compound & theory & remark & unrelaxed interfacial separation energy per unit area [J/m²] \\
\hline
V3Si gate on amorphous ZrO2 & ML-r2SCAN & a learned potential made the glass & 3.02 \\